Surrogate-model predictions

ML-predicted r²SCAN+rVV10 predicts that Ru (0001) deposited on Ta₂Si (101) (remark: this method has passed no lab check, and failed one on pairs that react) has a W_sep of 5.14 J/m^2.